Machine-learning estimates, not calculations

surrogate DFT-HSE06 predicts that Al on Ti's site next to Cd on Sr's site in tetragonal SrTiO3 [I4/mcm] has a pair binding energy for Al_{Ti} (q = -1) + Cd_{Sr} (q = 0) ⇌ (Al_{Ti}-Cd_{Sr}) (q = -1) (> 0 is attractive) of -0.03 eV. surrogate DFT-HSE06 gives a Sn–Ti defect pair (SnGa–TiGa) in monoclinic InGaZnO4 [P2/m] (an ordered alloy) a pair binding energy for Sn_{Ga} (q = +1) + Ti_{Ga} (q = +1) ⇌ (Sn_{Ga}-Ti_{Ga}) (q = +2) (> 0 is attractive) of -0.29 eV. estimated DFT-r2SCAN gives diffusion of interstitial In in ZnSe (+1 charge state) a migration barrier of 0.94 eV. ML-estimated DFT-r2SCAN predicts that Ta migration by the interstitial mechanism in Sc2O3 [Ia-3] (bixbyite, charge +2) has a migration barrier of 2.31 eV. ML-predicted DFT-HSE06 predicts that a C–H defect pair (CSi–HSi) in zincblende SiGe (an ordered alloy) has a pair binding energy for neutral pair from neutral constituents (> 0 is attractive) of 0.06 eV. ML-predicted DFT-HSE06 gives a vacancy–Mn defect pair (V_{N}–Mn_{i}) in GaN (remark: shallow levels aren't counted) a charge-state transition level (+1/0) referenced to the VBM of 2.48 eV. ML-DFT-HSE06 gives a Cu–Zn defect pair (CuC–ZnC) in 4H-SiC (remark: shallow levels aren't counted) a charge-state transition level (-3/-4) referenced to the VBM of 3.09 eV. ML-estimated DFT-HSE06 gives C on Zr's site next to Y on Zr's site in monoclinic ZrO2 [P21/c] a pair binding energy for Fermi level in the middle of the gap (> 0 is attractive) of 0.55 eV. surrogate DFT-HSE06 predicts that Ga on O's site next to interstitial F in HfZrO4 [Pc] (an ordered alloy) (remark: shallow levels aren't counted) has a charge-state transition level (-3/-4) referenced to the VBM of 4.88 eV. surrogate DFT-HSE06 gives a Hf–S defect pair (HfIn–SO) in c-In2O3 (remark: shallow levels aren't counted) a charge-state transition level (+7/+5) referenced to the VBM of 0.52 eV. ML-estimated DFT-HSE06 gives a Na–Zr defect pair (NaZn–ZrZn) in ZnO a pair binding energy for neutral pair from neutral constituents (> 0 is attractive) of 3.59 eV. ML-estimated DFT-HSE06 predicts that a B–F defect pair (B_{Ge}–F_{i}) in Ge has a pair binding energy for Fermi level at the conduction band minimum (> 0 is attractive) of -0.2 eV. surrogate DFT-HSE06 predicts that a Mg–Cu defect pair (Mg_{Sn}–Cu_{i}) in rutile SnO2 has a pair binding energy for Fermi level at the valence band maximum (> 0 is attractive) of 1.07 eV. surrogate DFT-HSE06 predicts that a Ca–K defect pair (CaHf–KHf) in monoclinic HfO2 (remark: shallow levels aren't counted) has a charge-state transition level (-3/-5) under the CBM of 3.07 eV. ML-estimated DFT-HSE06 predicts that Ge on Be's site next to interstitial Cu in wurtzite BeO [P63mc] has a pair binding energy for neutral pair from neutral constituents (> 0 is attractive) of 1.63 eV. ML-DFT-HSE06 gives a P–Te defect pair (PC–TeC) in cubic C [Fd-3m] (remark: shallow levels aren't counted) a charge-state transition level (+2/+1) referenced to the VBM of 1.73 eV. ML-predicted DFT-r2SCAN gives migration of the La_{B}–V_{B} pair in zincblende BAs (+3 charge state) a migration barrier of 3.96 eV. ML-DFT-HSE06 gives Te on P's site next to Ti on Ga's site in zinc-blende GaP [F-43m] a pair binding energy for Fermi level at the conduction band minimum (> 0 is attractive) of 0.83 eV. ML-estimated DFT-r2SCAN predicts that migration of the Nb_{Zn}–V_{Zn} pair in ZnTe (+1 charge state) has a migration barrier of 1.61 eV. ML-DFT-HSE06 gives N on O's site next to interstitial Li in α-Al2O3 [R-3c] (remark: shallow levels aren't counted) a charge-state transition level (0/-2) under the CBM of 0.05 eV. surrogate DFT-r2SCAN predicts that migration of the Ge_{Ca}–V_{Ca} pair in fluorite-type CaF2 (-2 charge state) has a migration barrier of 1.75 eV. estimated DFT-HSE06 gives a Nb–Sn defect pair (NbGa–SnGa) in β-Ga2O3 [C2/m] (remark: shallow levels aren't counted) a charge-state transition level (+3/+2) referenced to the VBM of 2.46 eV. estimated DFT-HSE06 predicts that an Ag–Al defect pair (AgLa–AlLa) in A-La2O3 (remark: shallow levels aren't counted) has a charge-state transition level (-2/-3) referenced to the VBM of 5.08 eV. ML-predicted DFT-HSE06 gives a Cl–Mo defect pair (ClAs–MoAl) in AlAs (remark: shallow levels aren't counted) a charge-state transition level (0/-1) referenced to the VBM of 1.85 eV.